Estimates, from a fitted model

Panel (b): AgZn<sub>0.95</sub>Cd<sub>0.05</sub>SbS<sub>3</sub>, room-temperature ML-estimated fundamental gap 1.91 eV.